{"formula": "Rb2VBr4", "sg": "I4/mmm", "xc": "ML-r2SCAN+U+rVV10", "energy difference from the first conduction band to the next with the same spin [eV]": 0.09}
{"formula": "C5H4FeNO3P", "sg": "P2_1/c", "xc": "ML-r2SCAN+rVV10", "energy difference from the first conduction band to the next with the same spin [eV]": 0.00}
{"formula": "Ba2TaMoO6", "sg": "P2_1/m", "xc": "ML-r2SCAN+U", "energy difference from the first conduction band to the next with the same spin [eV]": 0.27}
{"formula": "NbCr2SnP2O12", "sg": "P2", "xc": "ML-r2SCAN+U", "energy difference from the first conduction band to the next with the same spin [eV]": 0.07}
{"formula": "Cr4CdSb2P4O20", "sg": "Fdd2", "xc": "ML-r2SCAN+U", "energy difference from the first conduction band to the next with the same spin [eV]": 0.03}
{"formula": "BiGdO4", "sg": "I4_1/amd", "xc": "ML-DFT-r2SCAN", "energy difference from the first conduction band to the next with the same spin [eV]": 1.59}
{"formula": "RbCrV2O7", "sg": "P2/c", "xc": "ML-r2SCAN+U", "energy difference from the first conduction band to the next with the same spin [eV]": 0.01}
{"formula": "Sr2Ni2FeAlO7", "sg": "Ima2", "xc": "ML-r2SCAN+U", "energy difference from the first conduction band to the next with the same spin [eV]": 0.01}